Formula & Symmetry & Case & Method & Result \\
\hline
Sc2GeSe(01-12) & R-3m, #166 & - & an ML model of the study of adsorption in HSE06 (starting from r2SCAN's structures) & Ead of O using HSE06 -0.8 eV \\
Ca2Al6Cu15Si4Au9(11-24) & P-6m2, #187 & - & ML-RPBE & CO adsorption energy using the revised PBE functional of Hammer, Hansen and Nørskov -0.7 eV \\
Te3Sb8(10-11) & R-3, #148 & - & ML-RPBE & DFT-RPBE adsorption energy E_ads of H 0.4 eV \\
WCr2Si6(0 1 1) & C222, #21 & - & ML-RPBE & OH adsorption energy using the revised PBE functional of Hammer, Hansen and Nørskov -0.6 eV \\
Ba3N2P(10-12) & P-62m, #189 & - & an ML model of the study of adsorption in HSE06 (starting from r2SCAN+rVV10's structures) & Ead of O using HSE06 -0.8 eV \\
Ta2BS(21-30) & P63/mmc, #194 & - & ML-RPBE & OH adsorption energy using the revised PBE functional of Hammer, Hansen and Nørskov -1.6 eV \\
Ti3Nb2AlN4 & P63mc & (11-21) surface & ML-r²SCAN & ΔE_ads(NH3) at the r²SCAN level -1.3 eV \\
SnGe2Si(1 0 2) & I-42d, #122 & - & ML-r²SCAN & Ead of H using r²SCAN -0.5 eV \\